trigonal RbAgHfF6 (space group P-31c, No. 163) | ML-DFT-r2SCAN | enthalpy of formation -3.20 eV per atom
orthorhombic Mg7Zn2In3 (space group Fmmm, No. 69) | ML-DFT-r2SCAN | Drude plasma frequency 6.77 eV
Na2ZnCoO4 (space group P2/c) | ML-DFT-r2SCAN (remark: without LO-TO splitting) | highest-frequency Γ mode without LO–TO splitting 599 cm^-1
β-Ga1.25Al0.75O3/β-Al0.75In0.5Ga0.75O3 interface (substrate: β-Al1.5In0.5O3(010)) | an ML model of a dielectric-dependent hybrid + SOC (remark: this method failed a lab check) | conduction band offset E_c(β-Al0.75In0.5Ga0.75O3) − E_c(β-Al0.75Ga1.25O3) -0.84 eV